Machine-learning estimates, not calculations

platinum(001)/vanadium disilicide (11$\bar{2}$1) stack / surrogate r²SCAN+rVV10 (remark: this method has passed no lab check, and failed one on pairs that react) / W$_{sep}$: 4.8 J/m^2
TbHg(111) covered by Ti$_{6}$O(0001) / surrogate r²SCAN+rVV10 / W$_{sep}$: 3.1 J/m^2
cubic germanium telluride (111) covered by yttrium tetraboride (100) / surrogate r²SCAN+rVV10 (remark: this method failed a lab check: work of separation) / W$_{sep}$: 1.8 J/m^2
erbium arsenide (100) covered by Ir$_{3}$Ge$_{7}$(100) / surrogate r²SCAN+rVV10 / W$_{sep}$: 1.5 J/m^2
Al(001) on KBr(001) (rock salt structure) / surrogate r²SCAN+rVV10 (remark: this method failed a lab check: a work of adhesion's change between two substrates) / W$_{sep}$: 0.3 J/m^2
CaMg$_{2}$Bi$_{2}$(0001) covered by LaMg(100) / surrogate r²SCAN+rVV10 (remark: this method failed a lab check: work of separation) / W$_{sep}$: 1.3 J/m^2
barium germanate (001) covered by lead telluride (100) / surrogate r²SCAN+rVV10 / W$_{sep}$: 0.6 J/m^2
Cu$_{3}$Au(111)/C49-type titanium disilicide (001) stack / surrogate r²SCAN+rVV10 (remark: this method has passed no lab check, and failed one on pairs that react) / W$_{sep}$: 2.8 J/m^2
lead telluride (111) covered by gallium arsenide (111)B / surrogate r²SCAN+rVV10 / W$_{sep}$: 0.8 J/m^2
BaPdS$_{2}$(010) covered by lanthanum dihydride (110) / surrogate r²SCAN+rVV10 (remark: this method failed a lab check: work of separation) / W$_{sep}$: 1.4 J/m^2
perovskite calcium stannate (001) covered by barium stannate (110) / surrogate r²SCAN+rVV10 / W$_{sep}$: 3.2 J/m^2
zinc hexafluorostannate (11$\bar{2}$0) covered by calcium oxide (100) / surrogate r²SCAN+rVV10 / W$_{sep}$: 0.9 J/m^2
samarium oxysulfide (01$\bar{1}$1) covered by lithium(110) / surrogate r²SCAN+rVV10 (remark: this method failed a lab check: work of separation) / W$_{sep}$: 1.3 J/m^2
Sc$_{3}$InN(100) covered by PrMg$_{2}$(111) / surrogate r²SCAN+rVV10 / W$_{sep}$: 1.9 J/m^2
potassium(111) covered by copper(II) sulfide (0001) / surrogate r²SCAN+rVV10 / W$_{sep}$: 1.4 J/m^2
Pt(001) on SrO(110) (rock salt structure) / surrogate r²SCAN+rVV10 (remark: this method failed a lab check: a work of adhesion's change between two substrates) / W$_{sep}$: 1.7 J/m^2
Fd-3m LuIr2(111) on Pm-3m ScPt(110) / surrogate r²SCAN+rVV10 / W$_{sep}$: 3.9 J/m^2
hexagonal cadmium selenide (10$\bar{1}$0) covered by calcium pyrotantalate (100) / surrogate r²SCAN+rVV10 / W$_{sep}$: 0.7 J/m^2
Fm-3m LaMg3(100) on I41/a CaWO4(001) / surrogate r²SCAN+rVV10 (remark: this method failed a lab check: work of separation) / W$_{sep}$: 1 J/m^2
scandium aluminate (100) covered by gallium arsenate (01$\bar{1}$2) / surrogate r²SCAN+rVV10 / W$_{sep}$: 1.8 J/m^2
Fm-3m Cu(100) on I4/mcm Ir3Si(001) / surrogate r²SCAN+rVV10 / W$_{sep}$: 4.7 J/m^2
lead zirconate (011) covered by PdCoO$_{2}$(01$\bar{1}$2) / surrogate r²SCAN+rVV10 (remark: this method failed a lab check: work of separation) / W$_{sep}$: 1.2 J/m^2
chromium aluminum carbide (10$\bar{1}$0) covered by niobium gallium carbide (0001) / surrogate r²SCAN+rVV10 / W$_{sep}$: 3.2 J/m^2
Pbcm TlF(100) on P21/m ZrS3(001) / surrogate r²SCAN+rVV10 / W$_{sep}$: 0.3 J/m^2